A fitted model's guesses for possibly hypothetical materials

Q: What does ML-r2SCAN give for Hf2TiZn12N12 (P4/m)?
A: The hole mass is 1.29 m_e.

Task: estimate the ML-r2SCAN result for tetragonal Bi1 In2 Se4 (P4/nnc, no. 126).
Answer: hole mass 1.67 m_e

Q: What does ML-r²SCAN+rVV10 give for C15H10N2S (P-1)?
A: The hole mass is 6.7 m_e.

Task: estimate the ML-r2SCAN result for orthorhombic Li6 Mo1 N4 (Cccm, no. 66).
Answer: hole mass 1.73 m_e

Task: estimate the ML-r²SCAN+rVV10 result for tetragonal Br4 Rb2 Zn1 (P4$_{2}$/m, no. 84).
Answer: hole mass 2.55 m_e

Q: What does ML-r2SCAN give for orthorhombic Ce1 F2 O1 (C222$_{1}$, no. 20)?
A: The hole mass is 3.7 m_e.

Task: estimate the ML-r²SCAN+U result for RaCrF5 (Immm).
Answer: hole mass 17.5 m_e

Q: What does ML-r2SCAN give for monoclinic Ba4 O28 Sn1 Te8 Zr3 (P2$_{1}$/m, no. 11)?
A: The hole mass is 3.6 m_e.

Task: estimate the ML-r²SCAN+rVV10 result for triclinic C$_{12}$H$_{10}$ClN$_{3}$O$_{4}$ (P$\bar{1}$, no. 2).
Answer: hole mass 8.7 m_e

Task: estimate the ML-r2SCAN result for CaGeSe2 (Pmn21).
Answer: hole mass 0.46 m_e

Q: What does ML-r2SCAN give for monoclinic In1 K1 Mo1 S10 W1 (P2$_{1}$, no. 4)?
A: The hole mass is 5.5 m_e.

Task: estimate the ML-r²SCAN+rVV10 result for C10H7N3O (P-1).
Answer: hole mass 6.1 m_e

Q: What does ML-r²SCAN+U give for La3Ce2In5Mo6W4O40 (C2/c)?
A: The hole mass is 20.0 m_e.

Task: estimate the ML-r²SCAN+rVV10 result for CsHgLuS3 (Cmcm).
Answer: hole mass 1.00 m_e

Q: What does ML-r²SCAN+rVV10 give for monoclinic Sn$_{2}$P$_{2}$H$_{28}$C$_{29}$O$_{10}$ (Cc, no. 9)?
A: The hole mass is 14.2 m_e.

Q: What does ML-r²SCAN+rVV10 give for orthorhombic Br1 I1 (Cmcm, no. 63)?
A: The hole mass is 1.13 m_e.

Task: estimate the ML-r²SCAN+U+rVV10 result for tetragonal Mo1 O10 Ti1 V2 (P4, no. 75).
Answer: hole mass 2.71 m_e

Q: What does ML-r²SCAN+rVV10 give for monoclinic C$_{5}$H$_{9}$BrN$_{6}$O$_{2}$ (P2$_{1}$, no. 4)?
A: The hole mass is 8.4 m_e.

Task: estimate the ML-r²SCAN+rVV10 result for triclinic B1 H15 N8 Zr9 (P$\bar{1}$, no. 2).
Answer: hole mass 1.19 m_e

Q: What does ML-r²SCAN+rVV10 give for triclinic Cl1 P1 S4 Zr1 (P$\bar{1}$, no. 2)?
A: The hole mass is 2.17 m_e.

Task: estimate the ML-r2SCAN result for monoclinic Mg1 O1 Se4 Zn4 (Cm, no. 8).
Answer: hole mass 0.85 m_e

Task: estimate the ML-r2SCAN result for monoclinic Bi2 Ge3 Se3 Te3 (C2/m, no. 12).
Answer: hole mass 0.210 m_e

Task: estimate the ML-r2SCAN result for monoclinic K$_{2}$MnCr$_{2}$O$_{8}$·2H$_{2}$O (C2/c, no. 15).
Answer: hole mass 13.8 m_e

Task: estimate the ML-r2SCAN result for rhombohedral Er1 Na1 O2 (R$\bar{3}$m, no. 166).
Answer: hole mass 2.37 m_e

Q: What does ML-r2SCAN give for ZnNiF4 (Cm)?
A: The hole mass is 7.0 m_e.

Q: What does ML-r²SCAN+U give for orthorhombic Mn1 O5 S1 (Pnma, no. 62)?
A: The hole mass is 2.33 m_e.

Task: estimate the ML-r2SCAN result for triclinic Al10 B12 O41 Sr8 (P$\bar{1}$, no. 2).
Answer: hole mass 21.6 m_e

Q: What does ML-r2SCAN give for CaTi2Ta4N10 (C2)?
A: The hole mass is 1.30 m_e.

Task: estimate the ML-r²SCAN+rVV10 result for triclinic C$_{12}$H$_{15}$ClN$_{4}$O$_{7}$ (P$\bar{1}$, no. 2).
Answer: hole mass 11.8 m_e

Q: What does ML-r2SCAN give for monoclinic Ba1 Cu1 O6 Sr2 (C2/m, no. 12)?
A: The hole mass is 4.5 m_e.

Task: estimate the ML-r2SCAN result for tetragonal Na2 S12 Zn11 (P$\bar{4}$m2, no. 115).
Answer: hole mass 1.14 m_e

Task: estimate the ML-r²SCAN+rVV10 result for monoclinic Ca3 Cl2 H6 Na2 (Cc, no. 9).
Answer: hole mass 2.18 m_e